None of the values below was calculated or measured; each is a machine-learned estimate of what the named method would yield. Some random noise has been added.

For Ir(111) on ZnTiO3(0001) (ilmenite structure) with C impurities at 1.1e15 cm⁻² where the two meet (remark: not checked against measurements), we find the estimated r2SCAN relaxed separation work (lower of the values for leaving the impurity on the film or on the substrate) to be 0.9 J/m2.
Estimated r2SCAN predicts the relaxed separation work (lower of the values for leaving the impurity on the film or on the substrate) for In(101) on RuSi(110) (caesium chloride structure) with C at a coverage of 1.27 ML where the two meet (remark: not checked against measurements) to be about 1.3 J/m2.
Estimated r2SCAN puts the relaxed film-substrate work of separation for Ta(110) on Ni2Si(100) (Co2Si structure) with 1.0e15 Cl atoms per square centimetre between them (remark: not checked against measurements) at about 0.3 J/m2.
The estimated r2SCAN number for the relaxed separation work (lower of the values for leaving the impurity on the film or on the substrate) of YF3(010) (β-YF3 structure) coated with Zn(0001), with Mn at a dose of 5.4e14 cm^-2 at the boundary (remark: not checked against measurements) is about 0.2 J/m².
